Mn2MgGe [I4/mmm] by ML-r2SCAN+rVV10 => estimated energy band gap 0.00 eV
CsRbNi9F11 [No. 164] by ML-r2SCAN+rVV10 => estimated energy band gap 0.00 eV